formula; space group; case; theory; surface energy [J/m²]
K3CdICl4; C2/m; (40-1) surface; ML-r²SCAN+rVV10; 0.2
KVZnAg2SeO4; I-42m; (100) surface; ML-r2SCAN; 0.4
SnMo5 (110) surface; Cmmm, no. 65; -; ML-r²SCAN+rVV10; 2.7
PdRh4Bi; C2/m; (001) surface; ML-PBEsol; 0.8